Neural-network predictions for possibly hypothetical materials (not simulated directly):

Fe2AgPb [F-43m] was studied in ML-r2SCAN, where its room-temperature resistivity equals 21.6 μΩ·cm.
the selenium hexafluoride(10-14) surface [R-3, rhombohedral] (from the bulk band edges) was studied in ML-HSE06, where its ionisation energy equals 11.97 eV.
Ba3Ca2O9Sr4 [Fddd, orthorhombic] was studied in ML-r2SCAN, where its valence-band hole effective mass equals 1.52 m_0.
amorphous Zr0.8Be0.2S1.8 on GaN was studied in ML-r²SCAN with hybrid band edges (remark: a learned potential made the glass; this method failed a lab check), where its CBO (Zr0.8Be0.2S1.8 minus GaN) equals 0.75 eV.
Within ML-r²SCAN+rVV10, amorphous indium zinc tin gallium oxide (Zn/(In+Zn+Sn+Ga) = 0.14, Sn/(In+Zn+Sn+Ga) = 0.08, Ga/(In+Zn+Sn+Ga) = 0.08) (remark: a learned potential made the glass) is found to have a formation energy relative to the pure elements of -1.76 eV atom⁻¹.
Ag2Cu2TiS4 [Pn-3m] was studied in ML-r2SCAN, where its G equals 15.7 GPa.
Se_i in CrKSe2 [R-3m, rhombohedral] was studied in ML-r²SCAN with HSE06 band edges (remark: further charges may be stable), where its charge-state transition level (0/+) referenced to the VBM equals 0.33 eV.
Within ML-r²SCAN+rVV10, glassy Si0.46Ti0.34B0.2OxNy (N/(N+O) = 0.48) (remark: a learned potential made the glass) is found to have a density ρ of 3.06 g/cc.